# Approximate values from a learned model for possibly hypothetical materials (not simulated directly)

We ran ML-r2SCAN + SOC on AcBOS2 (space group P4/nmm) and found that its spin-splitting coefficient α_VB is 0.0000 eV Å.

We ran ML-r2SCAN + SOC on Ca2SrSe3 (space group I4/m) and found that its spin-splitting coefficient α_VB is 0.0000 eV Å.

We ran ML-r2SCAN + SOC on C12H28O4Sb2Se4 (space group P-1) and found that its spin-splitting coefficient α_VB is 0.0000 eV Å.

When LiLaO2 (space group P21/c) is calculated with ML-r2SCAN + SOC, the spin-splitting coefficient α_VB is 0.0000 eV Å.

When sodium hemiphosphate (Na(H3PO4)(H2PO4)) (space group Cm) is calculated with ML-r2SCAN + SOC, the spin-splitting coefficient α_VB is 0.0600 eV Å.

When Cs3Cu3As2 (space group R-3m) is calculated with ML-r2SCAN + SOC, the spin-splitting coefficient α_VB is 0.0000 eV Å.

We ran ML-r2SCAN + SOC on C15H10ClNO4S (space group P-1) and found that its spin-splitting coefficient α_VB is 0.0000 eV Å.

We ran ML-r2SCAN + SOC on Sn2LaCuSe4 (space group Cmcm) and found that its spin-splitting coefficient α_VB is 0.0000 eV Å.

We ran ML-r2SCAN + SOC on C5H7N3O2S (space group P21/c) and found that its spin-splitting coefficient α_VB is 0.0000 eV Å.

When RbK2Ag3As2 (space group R-3m) is calculated with ML-r2SCAN + SOC, the spin-splitting coefficient α_VB is 0.0000 eV Å.

When RbTlCr2S8 (space group P-31m) is calculated with ML-r2SCAN + SOC, the spin-splitting coefficient α_VB is 0.0000 eV Å.

When Ba2AgSb (space group Fm-3m) is calculated with ML-r2SCAN + SOC, the spin-splitting coefficient α_VB is 0.0000 eV Å.

When Rb2Zn(RuO3)2 (space group R-3m) is calculated with ML-r2SCAN + SOC, the spin-splitting coefficient α_VB is 0.0000 eV Å.

When Na2CsInH6 (space group Fm-3m) is calculated with ML-r2SCAN + SOC, the spin-splitting coefficient α_VB is 0.0000 eV Å.

When Na3Sr3GaP4 (space group P63mc) is calculated with ML-r2SCAN + SOC, the spin-splitting coefficient α_VB is 0.0712 eV Å.

We ran ML-r2SCAN + SOC on CeGd7IBr16Cl7 (space group P-1) and found that its spin-splitting coefficient α_VB is 0.0000 eV Å.

When KIn(HPO4)2 (space group P21/c) is calculated with ML-r2SCAN + SOC, the spin-splitting coefficient α_VB is 0.0000 eV Å.

When Cs3PaF8 (space group I4/mmm) is calculated with ML-r2SCAN + SOC, the spin-splitting coefficient α_VB is 0.0000 eV Å.

We ran ML-r2SCAN + SOC on Tl2BaSnSe4 (space group P-421c) and found that its spin-splitting coefficient α_VB is 0.0998 eV Å.

We ran ML-r2SCAN + SOC on NH4Pb(HAsO4)Cl (space group Pnma) and found that its spin-splitting coefficient α_VB is 0.0000 eV Å.

We ran ML-r2SCAN + SOC on ThTa4O12 (space group I41/acd) and found that its spin-splitting coefficient α_VB is 0.0000 eV Å.

We ran ML-r2SCAN + SOC on C10H10F6Se2Ti (space group Ibam) and found that its spin-splitting coefficient α_VB is 0.0000 eV Å.

When Sn3O4 (space group Pbam) is calculated with ML-r2SCAN + SOC, the spin-splitting coefficient α_VB is 0.0000 eV Å.

We ran ML-r2SCAN + SOC on Ca6N3HBr2 (space group P-3m1) and found that its spin-splitting coefficient α_VB is 0.0000 eV Å.

When PbBiZrNbO7 (space group P41) is calculated with ML-r2SCAN + SOC, the spin-splitting coefficient α_VB is 0.1660 eV Å.

When Rb2CeBi2S6 (space group C2/m) is calculated with ML-r2SCAN + SOC, the spin-splitting coefficient α_VB is 0.0000 eV Å.

When K3Tl3CaCl8 (space group R-3m) is calculated with ML-r2SCAN + SOC, the spin-splitting coefficient α_VB is 0.0000 eV Å.

We ran ML-r2SCAN + SOC on ScAlF6 (space group Fm-3m) and found that its spin-splitting coefficient α_VB is 0.0000 eV Å.

When SrGaS3 (space group Cmmm) is calculated with ML-r2SCAN + SOC, the spin-splitting coefficient α_VB is 0.0000 eV Å.

When CdCuH6PtS6N8 (space group P-3m1) is calculated with ML-r2SCAN + SOC, the spin-splitting coefficient α_VB is 0.0000 eV Å.

We ran ML-r2SCAN + SOC on SrSnTe3S (space group R-3) and found that its spin-splitting coefficient α_VB is 0.0000 eV Å.

When (C6H10O4N2)Br2 (space group P-1) is calculated with ML-r2SCAN + SOC, the spin-splitting coefficient α_VB is 0.0000 eV Å.